Estimates, from a fitted model

For each compound: ML-estimated coefficient of thermal expansion [10⁻⁶/K]; ML-estimated total thermal conductivity [W/(cm K)]
BaSb$_3$O$_{14}$: 19.0 0.0196
YNiB: 9.9 0.162
InCr: 14.7 0.079
Fe$_{0.05}$Mn$_{2.95}$IrN$_{0.75}$: 11.2 0.098
Cd0.8Mg0.2Ag0.95Sb: 20.2 0.088
Fe$_{0.68}$Ca$_{0.32}$Sb$_2$O$_4$: 10.5 0.0151
Pt5P4: 9.0 0.182
Ta0.92Sc0.08Al3: 10.7 0.130
F0.95Cl0.05: 41.8 0.0156
MnW$_3$ [Pm-3n]: 6.5 0.153
VCr2O4: 7.1 0.072
LaCr$_{0.96}$Mg$_{0.04}$O$_3$: 9.0 0.0477
Mg0.05Be0.95Te: 7.7 0.242
Zn$_4$ErSm$_3$O$_{10}$: 9.3 0.0247
Al$_{2.01}$F$_{0.5}$H$_{1.5}$O$_{4.43}$Si: 7.9 0.051
GaCuTe$_{1.92}$Se$_{0.08}$: 9.6 0.0476
Dy$_{0.54}$Ho$_{0.46}$: 10.3 0.091
K$_{0.9}$Rb$_{0.1}$CdF$_3$: 15.3 0.0258
Fe$_{1.95}$Al$_{0.05}$O$_{0.65}$C$_{0.27}$: 14.1 0.0459
LaCr0.69Mg0.31O3: 9.3 0.0309
Pt$_{0.1}$Ir$_{0.9}$ [Fm-3m]: 6.7 0.87
Ca2Ti3Ge2C2: 9.7 0.139
Li3P6N11: 7.9 0.133
Al$_4$CdTe$_7$ [Pc]: 9.3 0.0129